Estimated by a model fitted to DFT

Calculations on the (Ge_Ga + C_i) complex in alpha-GaN with ML-estimated DFT-HSE06 (remark: shallow levels aren't counted) yield a (2+/1+) level relative to the valence band maximum of 1.22 eV. Calculations on the (Ga_O + Na_i) complex in alpha-quartz SiO2 [P3221] with ML-estimated DFT-HSE06 (remark: shallow levels aren't counted) yield a (2+/1+) level relative to the valence band maximum of 2.48 eV. Calculations on the (Ca_Hf + Mn_Hf) complex in monoclinic HfO2 [P21/c] with surrogate DFT-HSE06 (remark: shallow levels aren't counted) yield a (2+/1+) level relative to the valence band maximum of 0.39 eV. Calculations on a substitutional vanadium impurity at the Si site next to a vanadium interstitial defect in 4H-SiC [P63mc] with ML-estimated DFT-HSE06 (remark: shallow levels aren't counted) yield a (2+/1+) level relative to the valence band maximum of 1.23 eV. Calculations on the (O_Al + Cu_i) complex in sapphire (Al2O3) with ML-predicted DFT-HSE06 (remark: shallow levels aren't counted) yield a (2+/1+) level relative to the valence band maximum of 2.51 eV.